Estimated by a model fitted to DFT

estimated r²SCAN+rVV10 predicts that SrCaSn (100) [Pnma] covered by Ti3SiC2 (0001) [P63/mmc] (remark: this method failed a lab check: work of separation) has a work of separation of 1.88 J/m².
estimated r²SCAN+rVV10 predicts that AgCl (110) [Fm-3m] covered by Ni3Si (110) [Pm-3m] (remark: this method failed a lab check: work of separation) has a work of separation of 1.95 J/m².
estimated r²SCAN+rVV10 predicts that Tb (0001) [P63/mmc] covered by HfN (100) [Fm-3m] has a work of separation of 2.62 J/m².
estimated r²SCAN+rVV10 predicts that P21/m HfTe3(001) on Fd-3m ZnGa2O4(100) (remark: this method failed a lab check: work of separation) has a work of separation of 0.32 J/m².
estimated r²SCAN+rVV10 gives CaI2 (0001) [P-3m1] covered by Ni3Sn4 (001) [C2/m] (remark: this method failed a lab check: work of separation) a work of separation of 0.27 J/m².
estimated r²SCAN+rVV10 predicts that MgSiN2 (010) [Pna21] covered by Y2C (10-14) [R-3m] (remark: this method failed a lab check: work of separation) has a work of separation of 2.88 J/m².
estimated r²SCAN+rVV10 predicts that CoGa (110) [Pm-3m] covered by ThRh3 (111) [Pm-3m] has a work of separation of 3.47 J/m².
estimated r²SCAN+rVV10 gives MgBr2 (0001) [P-3m1] covered by Co (10-11) [P63/mmc] (remark: this method failed a lab check: work of separation) a work of separation of 0.24 J/m².
estimated r²SCAN+rVV10 predicts that V3Si (110) [Pm-3n] covered by Ni3Si (110) [Pm-3m] has a work of separation of 5.8 J/m².
estimated r²SCAN+rVV10 predicts that the TiC (110)/Ag (001) interface (remark: this method has passed no lab check, and failed one on pairs that react) has a work of separation of 2.35 J/m².
estimated r²SCAN+rVV10 gives Fm-3m CaF2(110) on I41/a BaAu2O4(112) a work of separation of 0.92 J/m².
estimated r²SCAN+rVV10 predicts that C (0001) [P63/mmc] covered by Mo3Ga (110) [Pm-3n] has a work of separation of 1.04 J/m².
estimated r²SCAN+rVV10 predicts that La2O3 (0001) [P-3m1] covered by SrGa2Te4 (010) [Cccm] has a work of separation of 0.6 J/m².
estimated r²SCAN+rVV10 gives Fm-3m NaCl(110) on F-43m GaP(110) a work of separation of 0.71 J/m².
estimated r²SCAN+rVV10 gives Fe4N (100) [Pm-3m] covered by Nb5N6 (10-10) [P63/mcm] a work of separation of 4.09 J/m².
estimated r²SCAN+rVV10 predicts that NbAs2 (20-1) [C2/m] covered by TaB (010) [Cmcm] has a work of separation of 3.86 J/m².
estimated r²SCAN+rVV10 gives GaN (0001)B [P63mc] covered by NbAu2 (10-11) [P6/mmm] (remark: this method failed a lab check: work of separation) a work of separation of 2.33 J/m².
estimated r²SCAN+rVV10 predicts that GaGeTe (0001) [R-3m] covered by YGe (111) [Cmcm] (remark: this method failed a lab check: work of separation) has a work of separation of 0.54 J/m².
estimated r²SCAN+rVV10 gives Co2MnSi (111) [Fm-3m] covered by AlTi4N3 (0001) [P63/mmc] a work of separation of 4.92 J/m².
estimated r²SCAN+rVV10 predicts that GeTe (111) [Fm-3m] covered by Nb3Al2C (100) [P4132] (remark: this method failed a lab check: work of separation) has a work of separation of 2.16 J/m².
estimated r²SCAN+rVV10 gives Cmcm TiSi2(010) on Pnma Ba3GeO(010) (remark: this method failed a lab check: work of separation) a work of separation of 1.1 J/m².
estimated r²SCAN+rVV10 gives Cmcm Pd3S(111) on P-6m2 NbN(10-11) a work of separation of 3.66 J/m².
estimated r²SCAN+rVV10 predicts that the Sr2TiO4 (001)/Os (0001) interface (remark: this method failed a lab check: a work of adhesion's change between two substrates) has a work of separation of 0.84 J/m².
estimated r²SCAN+rVV10 predicts that GeO2 (10-10) [P3121] covered by SrMg (111) [Pm-3m] (remark: this method failed a lab check: work of separation) has a work of separation of 3.93 J/m².
estimated r²SCAN+rVV10 gives Ti5Te4 (100) [I4/m] covered by Ti3Ge (110) [I-4] a work of separation of 1.39 J/m².
estimated r²SCAN+rVV10 gives BaNb7O9 (001) [P4/mmm] covered by Ti5Te4 (110) [I4/m] a work of separation of 0.54 J/m².
estimated r²SCAN+rVV10 gives YPd3 (110) [Pm-3m] covered by NbAs (101) [I41md] a work of separation of 2.84 J/m².
estimated r²SCAN+rVV10 gives SrNbO3 (010) [Pnma] covered by Dy (10-10) [P63/mmc] a work of separation of 2.74 J/m².
estimated r²SCAN+rVV10 predicts that ThCu2P2 (0001) [P-3m1] covered by YRh2 (111) [Fd-3m] (remark: this method failed a lab check: work of separation) has a work of separation of 2.35 J/m².
estimated r²SCAN+rVV10 predicts that P-62m Pd2Si(0001) on Pm-3m HfIr3(111) has a work of separation of 3.95 J/m².
estimated r²SCAN+rVV10 predicts that Ag2SO4 (111) [Fddd] covered by MoC (10-10) [P-6m2] (remark: this method failed a lab check: work of separation) has a work of separation of 1.35 J/m².
estimated r²SCAN+rVV10 gives Ti2AlN (10-10) [P63/mmc] covered by Ca (111) [Fm-3m] a work of separation of 1.31 J/m².